Approximate values: calculated results with some random noise added.

For the Pd host with Zr solute at T = 850 K, approximate DFT (r2SCAN) gives the grain boundary segregation free energy as 0.0 eV.
With exchange and correlation described by approximate DFT (r2SCAN), the energy difference ΔE (In site in the bulk-like region of In$_{0.5}$Al$_{0.5}$As minus main interfacial site) for Cd_Al, Cd_Ga or Cd_In at the In$_{0.5}$Al$_{0.5}$As/In$_{0.5}$Ga$_{0.5}$As(001) interface (sheet concentration of 1.44×10¹⁴ atoms/cm²) is 0.19 eV.
Next is N incorporated on the O sublattice complexed with S incorporated on the O sublattice in monoclinic HfO$_{2}$ (#14) (remark: a level of N_O–S_O may be missing), where approximate hybrid DFT (HSE06) puts the (+/-) thermodynamic transition level above the valence band edge at 2.53 eV.
As for silicon contacted by amorphous Ti$_{0.50}$Si$_{0.50}$ (wide sample 7) with Sn in place of Si at site 1 of plane 3 (4 neighboring Si atoms), the E$_{seg}$ relative to the bulk with approximate HSE06 with spin–orbit coupling comes out at about -0.02 eV.
The approximate DFT (r2SCAN) prediction for the pairing energy (> 0 is attractive) for F$_{O}$[+] + F$_{O}$[+] ⇌ (F$_{O}$–F$_{O}$)[2+] of F incorporated on the O sublattice complexed with F incorporated on the O sublattice in anatase (TiO$_{2}$) is 0.14 eV.
